compound & theory & remark & electron barrier [eV] \\
\hline
Si(001)/Pd$_{5}$B$_{2}$ interface & ML-r2SCAN with HSE06 band edges & this method failed a lab check & 0.59 \\